Estimates for ideal, clean interfaces

Crystal  Method  Remark  Work of separation [J m⁻²]
cubic Po(100) on top of trigonal ZrSe2(0001)  estimated r²SCAN+rVV10  this method failed a lab check: work of separation  0.45
Tl(0001)/Nb2O5(110)  estimated r²SCAN+rVV10  this method failed a lab check: a work of adhesion's change between two substrates  0.63
cubic V3Sn(110) on top of cubic Mo3Si(110)  estimated r²SCAN+rVV10  -  6.79
hexagonal V2AlC(0001) on top of hexagonal Sm(0001)  estimated r²SCAN+rVV10  -  3.54
cubic V3Ge(111) on top of cubic TmAu(100)  estimated r²SCAN+rVV10  -  3.32
orthorhombic Co2Si(100) on top of monoclinic La2SiO5(100)  estimated r²SCAN+rVV10  this method failed a lab check: work of separation  1.63
Pm-3n Mo3Si(100) on I4/mmm Gd2BiO2(001)  estimated r²SCAN+rVV10  -  2.95
orthorhombic SiSe2(010) on top of tetragonal InPS4(100)  estimated r²SCAN+rVV10  -  0.15
P-3m1 Co2AlSi2(11-20) on P-62m Pt2Ge(10-10)  estimated r²SCAN+rVV10  -  3.53
orthorhombic CuTe(001) on top of tetragonal Bi2O2Se(112)  estimated r²SCAN+rVV10  this method failed a lab check: work of separation  0.38
P63mc InN(10-10) on C2/c Y2SiO5(11-1)  estimated r²SCAN+rVV10  -  1.14
hexagonal Ru(0001) on top of trigonal CaMg2N2(0001)  estimated r²SCAN+rVV10  this method failed a lab check: work of separation  1.52
rhombohedral Pt3Te4(0001) on top of trigonal Ac2O3(01-11)  estimated r²SCAN+rVV10  this method failed a lab check: work of separation  1
Ru(0001)/Si-terminated W5Si3(110)  estimated r²SCAN+rVV10  this method has passed no lab check, and failed one on pairs that react  4.44
hexagonal YSi2(11-20) on top of trigonal CaMg2N2(0001)  estimated r²SCAN+rVV10  this method failed a lab check: work of separation  0.91
orthorhombic Ga(001) on top of trigonal BeF2(10-11)  estimated r²SCAN+rVV10  this method failed a lab check: work of separation  0.46
In(101)/MgAl2O4(001)  estimated r²SCAN+rVV10  this method failed a lab check: a work of adhesion's change between two substrates  0.43
cubic LiH(100) on top of trigonal Ge3N4(10-10)  estimated r²SCAN+rVV10  -  1.59
cubic Ra(110) on top of tetragonal BaWO4(112)  estimated r²SCAN+rVV10  this method failed a lab check: work of separation  0.64
I4/mmm NbGa3(001) on P4/mmm FePt(001)  estimated r²SCAN+rVV10  -  5.16
monoclinic Nb6C5(11-1) on top of trigonal Ti2O(10-10)  estimated r²SCAN+rVV10  -  4.66
Im-3m K(111) on P-3m1 Ni2In3(01-11)  estimated r²SCAN+rVV10  -  0.96
cubic ZrRu(110) on top of hexagonal Nb2AlC(10-10)  estimated r²SCAN+rVV10  -  3.34
hexagonal Zr2InN(0001) on top of hexagonal V2GaC(0001)  estimated r²SCAN+rVV10  -  4.49